Machine-learning estimates, not calculations

hexagonal GaN, Ge in place of one Ga atom paired with Mn in place of one Ga atom by ML-HSE06 => binding energy (positive if they attract) (between neutral defects) 2.12 eV
tetragonal SrTiO3, Mn atom at an interstitial site beside Mn on the Sr site by estimated HSE06 (remark: shallow levels aren't counted) => transition level for +1/0 relative to the VBM 2.64 eV